Within ML-r2SCAN+rVV10 with HSE06 band edges, Rh<sub>2</sub>O<sub>3</sub>(100)/AlInAs<sub>2</sub>(001) [zincblende (100)] is found to have a valence offset (film less substrate) of -0.5 eV.
Pnma SrHfO3(010) on Fm-3m SrO(100) was studied in ML-r2SCAN+rVV10 with HSE06 band edges, where its valence offset (film less substrate) equals -0.1 eV.
KNdS<sub>2</sub>(10-14)/AlAs(110) was studied in ML-r2SCAN+rVV10 with HSE06 band edges (remark: 4f levels left out), where its valence offset (film less substrate) equals -1.2 eV.
Pnma Sb2Se3(100) on R-3m CuAlO2(01-12) was studied in ML-r2SCAN+rVV10 with HSE06 band edges, where its valence offset (film less substrate) equals 0.2 eV.
TlInSe<sub>2</sub>(100)/CuInS<sub>2</sub>(101) was studied in ML-r2SCAN+rVV10 with HSE06 band edges, where its valence offset (film less substrate) equals -0.2 eV.
HfSe<sub>3</sub>(001)/TeO<sub>2</sub>(110), coincidence cell 3 was studied in ML-r2SCAN+rVV10 with HSE06 band edges, where its valence offset (film less substrate) equals 0.4 eV.
SrF<sub>2</sub>(110)/BaSnO<sub>3</sub>(100) was studied in ML-r2SCAN+rVV10 with HSE06 band edges, where its valence offset (film less substrate) equals -2.8 eV.
R-3m TlErS2(0001) on Cmce Ba2PdF6(100) was studied in ML-r2SCAN+rVV10 with HSE06 band edges (remark: 4f levels left out), where its valence offset (film less substrate) equals 3.2 eV.
Pmc21 AlInN2(010) [wurtzite (10-10)] on P63/mmc BN(0001) was studied in ML-r2SCAN+rVV10 with HSE06 band edges, where its valence offset (film less substrate) equals 0.5 eV.
Within ML-r2SCAN+rVV10 with HSE06 band edges, P63/mmc YCuO2(10-10) on I-42d CaGeN2(100) is found to have a valence offset (film less substrate) of -0.1 eV.
Within ML-r2SCAN+rVV10 with HSE06 band edges, RbCaF<sub>3</sub>(100)/MgRh<sub>2</sub>O<sub>4</sub>(110), coincidence cell 2 is found to have a valence offset (film less substrate) of -3.9 eV.
Within ML-r2SCAN+rVV10 with HSE06 band edges, Mg<sub>2</sub>Si(110)/CsBr(110), coincidence cell 2 is found to have a valence offset (film less substrate) of 4.1 eV.